Estimated by a model fitted to DFT

{"compound": "rutile SnO2", "system": "In_Sn substitution paired with Sc in place of one Sn atom", "method": "ML-HSE06", "remark": "shallow levels aren't counted", "ε(0/-1) − E_V [eV]": 0.93}
{"compound": "α-Al2O3", "system": "Re atom occupying an Al site next to substitutional Sn on the Al sublattice", "method": "ML-estimated HSE06", "remark": "shallow levels aren't counted", "(-1/-2) level measured from the valence band maximum [eV]": 6.93}
{"compound": "4H-SiC", "system": "Sr_C-O_i pair", "method": "ML-HSE06", "remark": "shallow levels aren't counted", "transition level above valence band (+1/0) [eV]": 1.21}
{"compound": "monoclinic HfO2", "system": "extra, interstitial C atom beside Ta at a Hf site", "method": "surrogate HSE06", "remark": "shallow levels aren't counted", "thermodynamic charge transition level (+3/+1) from the valence band [eV]": 2.72}
{"compound": "α-quartz SiO2", "space_group": "P3221", "system": "complex of Al replacing a Si atom and Na on the Si site", "method": "surrogate HSE06", "remark": "shallow levels aren't counted", "E(-3/-4) − E_VBM [eV]": 5.18}
{"compound": "wurtzite BeO", "space_group": "P63mc", "system": "complex of Li substituting for Be and C substituting for O at nearest-neighbour separation", "method": "estimated HSE06", "remark": "shallow levels aren't counted", "ε(+1/0) referenced to the valence band edge [eV]": 3.38}
{"compound": "cubic In2O3", "system": "Be on In's site next to N on O's site", "method": "ML-estimated HSE06", "remark": "shallow levels aren't counted", "transition level above valence band (+3/+2) [eV]": 1.22}
{"compound": "monoclinic Ga2O3", "system": "complex of a Li_Ga substitution and a Be interstitial", "method": "surrogate HSE06", "remark": "shallow levels aren't counted", "(+2/+1) level measured from the valence band maximum [eV]": 0.37}
{"compound": "wurtzite AlN", "system": "Se occupying one N site with Zn substituting for Al as its nearest neighbour", "method": "estimated HSE06", "remark": "shallow levels aren't counted", "transition level above valence band (+2/0) [eV]": 0.78}
{"compound": "zinc-blende ZnS", "system": "As on S's site next to interstitial Li", "method": "ML-predicted HSE06", "remark": "shallow levels aren't counted", "+2/+1 level relative to the VBM [eV]": 0.05}
{"compound": "bixbyite Sc2O3", "system": "C atom occupying a Sc site next to a Co atom at an interstitial site", "method": "estimated HSE06", "remark": "shallow levels aren't counted", "thermodynamic charge transition level (+3/+2) from the valence band [eV]": 2.38}
{"compound": "diamond", "system": "complex of F replacing a C atom and a Mn interstitial", "method": "estimated HSE06", "remark": "shallow levels aren't counted", "E(-1/-2) − E_VBM [eV]": 4.97}
{"compound": "In0.5Ga0.5As, with In and Ga in alternate (001) planes (the real alloy is mostly random)", "system": "complex of the In monovacancy and a single Ta atom replacing Ga at nearest-neighbour separation", "method": "ML-predicted HSE06", "remark": "shallow levels aren't counted", "position of the +1/0 level above the VBM [eV]": 0.12}
{"compound": "wurtzite GaN", "space_group": "P63mc", "system": "1NN complex of substitutional Se on the N site with a vacant Ga site", "method": "surrogate HSE06", "remark": "shallow levels aren't counted", "(+1/0) level measured from the valence band maximum [eV]": 0.98}
{"compound": "zinc-blende AlAs", "space_group": "F-43m", "system": "As on Al's site next to F on As's site", "method": "ML-predicted HSE06", "remark": "shallow levels aren't counted", "ε(+2/+1) − E_V [eV]": 0.84}
{"compound": "tetragonal SrTiO3", "space_group": "I4/mcm", "system": "nearest-neighbour pair of the Sc_Sr substitutional defect and an interstitial C atom", "method": "ML-HSE06", "remark": "shallow levels aren't counted", "ε(+5/+3) − E_V [eV]": 2.05}
{"compound": "hafnon, HfSiO4", "system": "complex of oxygen substituting for silicon and zinc substituting for silicon", "method": "ML-estimated HSE06", "remark": "shallow levels aren't counted", "transition level above valence band (+1/0) [eV]": 1.06}
{"compound": "orthorhombic Si2N2O", "system": "F_N substitution paired with substitutional Na on the Si sublattice", "method": "ML-predicted HSE06", "remark": "shallow levels aren't counted", "+1/0 ionization level above the VBM [eV]": 1.65}
{"compound": "silicon", "system": "interstitial F next to interstitial Fe", "method": "surrogate HSE06", "remark": "shallow levels aren't counted", "thermodynamic charge transition level (+2/+1) from the valence band [eV]": 0.1}
{"compound": "SiGe, ordered as zinc blende (the real alloy is random)", "system": "nearest-neighbour pair of C on the Si sublattice and one Se atom in place of a host Ge atom", "method": "estimated HSE06", "remark": "shallow levels aren't counted", "energy of the +1/0 transition above the valence band top [eV]": 0.52}
{"compound": "Hf0.5Zr0.5O2 in hafnia's polar orthorhombic form, with Hf and Zr in alternate (001) planes", "system": "first-neighbour pair formed by Cd on the Zr sublattice and one Si atom in place of a host Hf atom", "method": "estimated HSE06", "remark": "shallow levels aren't counted", "transition level above valence band (-1/-2) [eV]": 1.38}
{"compound": "rock-salt MgO", "system": "nearest-neighbor pair of a Fe_i interstitial and a N_O substitution", "method": "surrogate HSE06", "remark": "shallow levels aren't counted", "+2/+1 level, VBM-referenced [eV]": 2}
{"compound": "bulk 2H-MoS2", "system": "nearest-neighbour configuration of one Sb atom in place of a host Mo atom and the Al-on-Mo substitution", "method": "estimated HSE06", "remark": "shallow levels aren't counted", "energy of the -1/-2 transition above the valence band top [eV]": 0.29}
{"compound": "α-Ge", "system": "complex of S on the Ge site and a Li atom at an interstitial site", "method": "ML-HSE06", "remark": "shallow levels aren't counted", "+1/-1 level relative to the VBM [eV]": 0.73}